Task: estimate the ML-r²SCAN result for the GaSb(110)–LaZn interface.
Answer: interfacial energy -1.43 J/m2

Task: estimate the ML-HSE06 result for a Se antisite on the Nb site in rhombohedral Cu3NbSeS3 (R3m) (remark: further charges may be stable).
Answer: acceptor ionization energy (0/1−) 1.24 eV

Q: What does ML-r²SCAN+rVV10 with HSE06 band edges give for monolayer BiOI on As(0001) (remark: this method failed a lab check)?
A: The n-type barrier height is -0.18 eV.

Task: estimate the ML-r²SCAN result for monoclinic Ca2YTaO6 (Pc).
Answer: electron effective mass 1.95 m_0

Q: What does ML-r²SCAN give for tetragonal Tl3Cu8S16 (P-4)?
A: The shear modulus is 17.1 GPa.

Q: What does ML-r²SCAN give for orthorhombic Pt2Sn (Pnma)?
A: The plasma frequency is 4.37 eV.

Q: What does ML-HSE06 + spin-orbit coupling give for an In0.5625Al0.0625Ga0.375P/InAlAs (In fraction 0.0625) heterostructure (substrate: GaAs(110)) (remark: this method failed a lab check)?
A: The valence band offset E_v(In0.5625Al0.0625Ga0.375P) − E_v(In0.0625Al0.9375As) is 0.00 eV.

Task: estimate the ML-r²SCAN+rVV10 with HSE06 band edges result for Sn replacing Sb in tetragonal Ga4GeSb2Te (I-42m) (remark: further charges may be stable).
Answer: acceptor ionization energy (0/1−) 0.00 eV

Q: What does ML-r²SCAN+rVV10 with HSE06 band edges give for a film of Mo(110) on NaRhO2(0001) (remark: this method failed a lab check)?
A: The n-type barrier height is 2.08 eV.

Q: What does ML-r²SCAN+rVV10 give for Ag2O(110) on top of Ba3Nb2O8(01-12) (remark: this method failed a lab check)?
A: The work of separation W_sep is 1.07 J/m2.

Q: What does ML-r²SCAN with HSE06 band edges give for N on S's site in NaPt2S3 (R-3m) (remark: further charges may be stable)?
A: The (1+/0) defect level above the top of the valence band is 0.36 eV.

Q: What does ML-r²SCAN+rVV10 with HSE06 band edges give for P6/mmm YCu5(10-10) on P63mc BeO(10-10) (remark: this method failed a lab check)?
A: The n-type barrier height is 4.53 eV.

Task: estimate the ML-r²SCAN+rVV10, quasi-harmonic to first order result for tetragonal ZnBe4S5 (I-4).
Answer: r2SCAN-calculated average linear thermal expansivity at room temperature 6.8 ppm/°C

Task: estimate the ML-HSE06 result for a Ge interstitial in monoclinic Ge3Se4 (P21/c) (remark: further charges may be stable).
Answer: (1+/0) defect level above the top of the valence band 0.78 eV

Q: What does ML-r²SCAN, quasi-harmonic to first order give for orthorhombic Sr2YNbO6 (strontium yttrium niobate) (P21212)?
A: The r2SCAN-calculated average linear thermal expansivity at room temperature is 8.6 ppm/°C.

Task: estimate the ML-r²SCAN result for monoclinic ZnWO3F2 (P21/m).
Answer: hole effective mass m_p* 3.3 m_0